La2Pt2O7 sample notes — ML-estimated band gap E_g should be 1.5 electron volts.

yeah MnNd2(SN)2 has an ML-estimated E_g of 0.9 electron-volts

In0.53Ga0.37Al0.1P exhibits an ML-estimated band gap of 1.92 electron volts.

The ML-estimated band gap of Rb3NbS3.9Se0.1 is 2.9 eV at ambient temperature.